SrY on amorphous ZrO2 was studied in ML-r²SCAN (remark: a learned potential made the glass; this method failed a lab check), where its eWF equals 3.54 eV.
Within ML-r²SCAN, the crystalline Ru₃Al–amorphous Al₂O₃ interface (remark: a learned potential made the glass; this method failed a lab check) is found to have an eWF of 4.68 eV.
Within ML-r²SCAN, AlRu on amorphous SiO2 (remark: a learned potential made the glass; this method failed a lab check) is found to have an eWF of 4.03 eV.
the Ir₃Ta–amorphous HfSiO₄ interface was studied in ML-r²SCAN (remark: a learned potential made the glass; this method failed a lab check), where its eWF equals 4.73 eV.
Within ML-r²SCAN, the Au₃Hf–amorphous HfO₂ interface (remark: a learned potential made the glass; this method failed a lab check) is found to have an eWF of 3.90 eV.
Within ML-r²SCAN, Al3Ga on amorphous HfO2 (remark: a learned potential made the glass; this method failed a lab check) is found to have an eWF of 3.51 eV.
Within ML-r²SCAN, AuLu on amorphous HfO2 (remark: a learned potential made the glass; this method failed a lab check) is found to have an eWF of 3.38 eV.
the RuTa–amorphous HfO₂ interface was studied in ML-r²SCAN (remark: a learned potential made the glass; this method failed a lab check), where its eWF equals 3.92 eV.
Within ML-r²SCAN, the AgNi–amorphous HfSiO₄ interface (remark: a learned potential made the glass; this method failed a lab check) is found to have an eWF of 4.21 eV.
Within ML-r²SCAN, the crystalline Sc–amorphous Al₂O₃ interface, interfacial oxygen 2 nm⁻² (remark: a learned potential made the glass; this method failed a lab check) is found to have an eWF of 3.31 eV.
Within ML-r²SCAN, the Ta₃Be–amorphous SiO₂ interface (remark: a learned potential made the glass; this method failed a lab check) is found to have an eWF of 4.04 eV.
Within ML-r²SCAN, the NbW–amorphous Al₂O₃ interface (remark: a learned potential made the glass; this method failed a lab check) is found to have an eWF of 3.90 eV.
Within ML-r²SCAN, the crystalline Ta₃HfN₄–amorphous Al₂O₃ interface (remark: a learned potential made the glass; this method failed a lab check) is found to have an eWF of 4.72 eV.
Within ML-r²SCAN, the crystalline ZrC–amorphous ZrO₂ interface (remark: a learned potential made the glass; this method failed a lab check) is found to have an eWF of 4.39 eV.
Within ML-r²SCAN, the largely disordered MoSr–amorphous ZrO₂ interface, interfacial oxygen 7 nm⁻² (remark: a learned potential made the glass; this method failed a lab check) is found to have an eWF of 3.46 eV.
Nb3Ti on amorphous Al2O3 with 2 O/nm² between them was studied in ML-r²SCAN (remark: a learned potential made the glass; this method failed a lab check), where its eWF equals 3.87 eV.
Within ML-r²SCAN, the crystalline TiZrC₂–amorphous HfO₂ interface (remark: a learned potential made the glass; this method failed a lab check) is found to have an eWF of 4.69 eV.
Within ML-r²SCAN, largely disordered Cd3Ca on amorphous Al2O3 with 7 O/nm² between them (remark: a learned potential made the glass; this method failed a lab check) is found to have an eWF of 4.28 eV.
the crystalline RuTa–amorphous Al₂O₃ interface was studied in ML-r²SCAN (remark: a learned potential made the glass; this method failed a lab check), where its eWF equals 4.24 eV.
Within ML-r²SCAN, the Ru₃Nb–amorphous Al₂O₃ interface (remark: a learned potential made the glass; this method failed a lab check) is found to have an eWF of 4.32 eV.
Within ML-r²SCAN, the CoTa–amorphous SiO₂ interface (remark: a learned potential made the glass; this method failed a lab check) is found to have an eWF of 4.02 eV.
the crystalline Tl₃Mo–amorphous ZrO₂ interface, interfacial oxygen 4.5 nm⁻² was studied in ML-r²SCAN (remark: a learned potential made the glass; this method failed a lab check), where its eWF equals 4.53 eV.
the CrN–amorphous ZrO₂ interface was studied in ML-r²SCAN (remark: a learned potential made the glass; this method failed a lab check), where its eWF equals 3.92 eV.
the CdZr–amorphous HfO₂ interface, interfacial oxygen 4.5 nm⁻² was studied in ML-r²SCAN (remark: a learned potential made the glass; this method failed a lab check), where its eWF equals 3.73 eV.